# Surrogate-model predictions for possibly hypothetical materials

When a hexagonal TiSe(10-10)/D03 Fe$_3$Si(110) stack, fit 3 is calculated with ML-r2SCAN+rVV10 (remark: this method failed a lab check), the ideal work of separation (W$_{sep}$) is 2.13 J/m^2.
We ran ML-r2SCAN on BaY2MnS5 in I4/mcm and found that its hole effective mass m$_h$* is 2.53 m0.
When La3NiMnSbO9 in P-3m1 is calculated with ML-r2SCAN+U, the hole effective mass m$_h$* is 2.27 m0.
We ran ML-HSE06 on C incorporated on the Te sublattice in monoclinic GaCuTeS in Cc (remark: further charges may be stable) and found that its (0/-) acceptor level above the valence band is 0.15 eV.
We ran ML-HSE06 on tetragonal ordered Al$_{0.25}$Ga$_{2.75}$CuTe$_5$ in I-42m and found that its high-frequency dielectric constant is 9.3.
We ran ML-r2SCAN on hexagonal Be$_4$OsSi in P-6m2 and found that its shear modulus of elasticity is 159 GPa.
When rhombohedral Ir$_{12}$Ac$_7$B$_{12}$ in R-3m is calculated with ML-r2SCAN, the bare plasma frequency ω$_{pl}$ is 2.15 eV.
We ran ML-r2SCAN on TiSb$_2$ in contact with Ga$_2$AsP(001) and found that its specific interface energy γ$_i$ is 0.89 J/m^2.
We ran ML-r2SCAN with HSE06 band edges on K incorporated on the Ra sublattice in cubic RaPo in Fm-3m (Δμ at the growth limit of lowest defect ΔH$_f$) (remark: further charges may be stable) and found that its defect formation energy with E$_F$ halfway between the VBM and CBM is -0.06 eV.
When C14H22I2N2O4PtS2 in P-1 is calculated with ML-r2SCAN+rVV10, the conduction-band effective mass is 6.0 m0.
When Mn incorporated on the In sublattice in orthorhombic indium orthophosphate in Cmcm is calculated with ML-HSE06 (remark: further charges may be stable), the (0/-) acceptor level above the valence band is 2.11 eV.
When hexagonal Ga$_2$NiHf$_6$ in P-62m is calculated with ML-PBEsol with spin–orbit coupling, the room-temperature resistivity is 62 uOhm cm.
When the monoclinic ZnC$_4$N$_2$S$_4$Co$_8$F$_{12}$(100) surface in P2$_1$/c (from the bulk band edges) is calculated with ML-HSE06, the ionization potential (IP) is 6.66 eV.
When a-ZrNbHfO$_x$ (Zr:Nb:Hf = 58:36:6) is calculated with ML-r2SCAN+rVV10 (remark: a learned potential made the glass), the formation energy per atom is -3.36 eV atom⁻¹.
When the cubic W$_2$Lu$_2$O$_7$(100) surface in Fd-3m (from the bulk band edges) is calculated with ML-r2SCAN, the ionization potential (IP) is 3.40 eV.
We ran ML-r2SCAN on hexagonal IrGaTi$_2$ in P6$_3$/mmc and found that its predicted band gap is 0.00 eV.
When monoclinic ZnCe$_2$Cs$_2$Po$_6$ in C2/m is calculated with ML-r2SCAN+rVV10, the predicted band gap is 0.65 eV.
We ran ML-HSE06 with spin–orbit coupling on Si0.875Ge0.125/GaP on Si0.375Ge0.625(001) (remark: this method failed a lab check) and found that its valence band offset of Si$_{0.875}$Ge$_{0.125}$ with respect to GaP is 0.22 eV.
We ran ML-r2SCAN on the tetragonal MoCu$_2$O$_5$(211) surface in I4$_1$/a and found that its surface formation energy is 0.55 J/m^2.
We ran ML-r2SCAN+rVV10 on amorphous Ti46Bi37Pt17 oxide (remark: a learned potential made the glass) and found that its density is 6.78 g/cm³.
When trigonal GdSbPdO$_6$ in P312 is calculated with ML-HSE06, the predicted band gap is 3.58 eV.
We ran ML-r2SCAN+rVV10 with HSE06 band edges on 1L-MoSSe (Se side down)/Ir(110) (remark: this method failed a lab check) and found that its n-type Schottky barrier height is 0.99 eV.
We ran ML-r2SCAN+rVV10 on the BiOCl(001)–CuZn(110) interface (remark: this method failed a lab check) and found that its separation work is 0.34 J/m^2.
When orthorhombic Al$_2$ZnAs$_2$Se in Pmn2$_1$ is calculated with ML-r2SCAN, the shear modulus of elasticity is 39.1 GPa.